Surrogate-model predictions

compound, method, work per unit area to separate the interface into two free surfaces [J m⁻²]
P4/nmm SnO(001) grown on I4/mmm SnF4(001), estimated r2SCAN+rVV10, 0.3